Surrogate-model predictions

monoclinic HfO2, B-on-Hf substitution with a vacant O site as its nearest neighbour by ML-predicted HSE06 -> binding energy of the neutral pair 4.14 eV
α-Al2O3 (space group R-3c), Sc on Al's site next to interstitial Co by ML-predicted HSE06 -> binding energy for Sc_Al(-2) + Co_i(-1) → Sc_Al–Co_i(-3) 0.98 eV
4H-SiC, complex of S on the Si sublattice and As substituting for Si at nearest-neighbour separation by ML-predicted HSE06 -> defect-pair binding energy for As_Si(+1) + S_Si(0) → As_Si–S_Si(+1) 0.39 eV
wurtzite AlN, Mg on Al's site next to Re on Al's site by ML-HSE06 -> complex binding energy, Mg_Al(0) + Re_Al(+2) → Mg_Al–Re_Al(+2) 1.14 eV